Crystal  Symmetry  Method  Remark  Result
amorphous La58S42 oxynitride with 20% N  -  ML-DFT-r2SCAN  a learned potential made the glass  estimated gap with tail states 3.22 eV
Ca5Zn7Ir2RuPt4  Cmc21  ML-DFT-r2SCAN  -  formation energy -0.61 eV/atom